# Learned estimates of DFT results for possibly hypothetical materials

Bi₂KO₅ (010) (space group Cmcm); ML-r²SCAN; work function 4.2 eV
interface between Nb and BP (110); ML-r²SCAN; specific interfacial energy 0.5 J/m²